Rough figures, taken from calculations and perturbed at random.

Note that the approximate HSE06 + spin-orbit coupling segregation energy from the bulk for the tin dopant replacing germanium at site 1 of atomic plane 3 (coordinated by 4 Ge) at the interface between germanium and amorphous Ti0.50Ge0.50, sample 2 is about 0.21 eV.
The approximate HSE06 prediction for the transition level below conduction band (0/-1) of a complex of an O monovacancy and a C atom occupying an O lattice site in alpha-quartz SiO2 (remark: C_O–v_O(0) has rearranged away from the named sites; C_O–v_O(-1) has rearranged away from the named sites) is 3.52 eV.
We consider In migration by the interstitial mechanism in ZnO (P63mc, wurtzite, charge +3) (remark: r2SCAN's barrier changed by +0.34 eV from the smaller supercell to the larger, so it may not be converged in the cell's size), for which the approximate r2SCAN migration barrier (within the (0 0 1) plane) is about 1.55 eV.
The approximate HSE06 value of the binding energy (positive if they attract) (Si_In(+1) + v_P(+2) → Si_In–v_P(+3)) for a complex of a P monovacancy and a Si atom occupying an In lattice site in zinc-blende InP is about -0.43 eV.
